AgFeSi (P21/m) by ML-r2SCAN meta-GGA => plasma frequency 3.01 eV
SrYMg2Ni8 (R3m) by ML-r2SCAN meta-GGA => plasma frequency 3.05 eV
TiFe<sub>6</sub>Al<sub>5</sub> (C2/m, no. 12) by ML-r2SCAN meta-GGA => plasma frequency 2.04 eV
Ru<sub>7</sub>RhB<sub>16</sub> (Imm2, no. 44) by ML-r2SCAN meta-GGA => plasma frequency 3.57 eV
La<sub>3</sub>Zr<sub>2</sub>Al<sub>4</sub>Ga<sub>4</sub>Hg (F-43m, no. 216) by ML-r2SCAN meta-GGA => plasma frequency 2.37 eV
Pd4Pt5 (Immm) by ML-r2SCAN meta-GGA => plasma frequency 6.33 eV
Ag<sub>2</sub>CuInF<sub>6</sub> (P2<sub>1</sub>/c, no. 14) by ML-r2SCAN meta-GGA => plasma frequency 0.80 eV
Sc<sub>3</sub>ReSi<sub>3</sub> (P2<sub>1</sub>/c, no. 14) by ML-r2SCAN meta-GGA => plasma frequency 1.66 eV
Co<sub>5</sub>CuGa<sub>6</sub> (Cmmm, no. 65) by ML-r2SCAN meta-GGA => plasma frequency 4.24 eV
Ba<sub>2</sub>Sr<sub>2</sub>Ca<sub>15</sub> (R-3m, no. 166) by ML-r2SCAN meta-GGA => plasma frequency 1.88 eV
Se<sub>6</sub>Zn<sub>5</sub>Al (Cmmm, no. 65) by ML-r2SCAN meta-GGA => plasma frequency 3.29 eV
La<sub>3</sub>Zn<sub>2</sub>Al<sub>3</sub> (Cmcm, no. 63) by ML-r2SCAN meta-GGA => plasma frequency 1.94 eV
MoFe5Pt6 (Immm) by ML-r2SCAN meta-GGA => plasma frequency 4.15 eV
O2Pd6GaGe (P3m1) by ML-r2SCAN meta-GGA => plasma frequency 3.26 eV
monoclinic palladium titanium selenide (PdTiSe2) (P2_1/c, monoclinic) by ML-r²SCAN+rVV10 => plasma frequency 0.27 eV
Fe<sub>4</sub>Co<sub>4</sub>Ge<sub>4</sub>Ru<sub>3</sub>Rh (P1, no. 1) by ML-r2SCAN meta-GGA => plasma frequency 3.73 eV
Ba<sub>3</sub>Ca<sub>2</sub>ZrSi<sub>3</sub> (I-4m2, no. 119) by ML-r2SCAN meta-GGA => plasma frequency 1.01 eV
Ca<sub>4</sub>Pd<sub>2</sub>Mn (R-3m, no. 166) by ML-r2SCAN meta-GGA => plasma frequency 2.72 eV
LiPdB (Fddd, no. 70) by ML-r2SCAN meta-GGA => plasma frequency 2.55 eV
Hf<sub>3</sub>Ni<sub>7</sub>Si<sub>4</sub> (C2/m, no. 12) by ML-r2SCAN meta-GGA => plasma frequency 2.46 eV
Ti8MoSi2 (C2/m) by ML-r2SCAN meta-GGA => plasma frequency 1.70 eV
YTm3SnTe6AuS (R-3m) by ML-r²SCAN+rVV10 => plasma frequency 1.95 eV
Mg<sub>6</sub>Pd<sub>5</sub> (Cmmm, no. 65) by ML-r2SCAN meta-GGA => plasma frequency 6.01 eV
ScHf<sub>5</sub>Ba<sub>6</sub> (C2/m, no. 12) by ML-r2SCAN meta-GGA => plasma frequency 1.83 eV